Output of a DFT surrogate for materials that may not exist (not simulated directly):

junction between β-AlGaO3 and β-(InxGa1−x)2O3 (x = 0.125), strained to β-Al0.5In0.25Ga1.25O3 (001) by an ML model of a dielectric-dependent hybrid+SOC (remark: this method failed a lab check) => barrier height for electrons going from β-AlGaO3 to β-In0.25Ga1.75O3 -1.02 eV
crystalline OsRu electrode on amorphous HfO2, with 7 interfacial O atoms per nm² by ML-r2SCAN meta-GGA (remark: a learned potential made the glass) => work per unit area to separate the interface without relaxation 1.58 J m⁻²
Sr3Zn9N8 (Ia-3, No. 206), interstitial N by ML-HSE06 hybrid DFT (remark: further charges may be stable) => (0/1-) thermodynamic transition level above the valence band edge 1.22 eV
CaAgSF (Pccm, No. 49), Na atom occupying a Ca lattice site by an ML model of the study of a defect (r2SCAN, against HSE06's band edges) (remark: further charges may be stable) => mid-gap defect formation energy in the most favourable chemical-potential limit -0.32 eV
AgCuZnSnSe4 (I-4), Na on Zn's site, in the growth that favours it most by ML-r2SCAN+rVV10 with HSE06 band edges (remark: further charges may be stable) => formation energy with the Fermi level at midgap 0.79 eV
Pm-3m SrTiO3(110)/Cmcm CaPtO3(110) by ML-r2SCAN+rVV10 (remark: this method failed a lab check) => ideal work of separation (W_sep) 2.41 J m⁻²
MgSb2O6 (P321, No. 150), Li atom occupying a Mg lattice site by ML-r2SCAN+rVV10 with HSE06 band edges (remark: further charges may be stable) => (0/1-) thermodynamic transition level above the valence band edge 1.27 eV
MgIn2Ge2Sb2 (Pm, No. 6), (100) face by ML-r2SCAN meta-GGA => specific surface energy 0.48 J m⁻²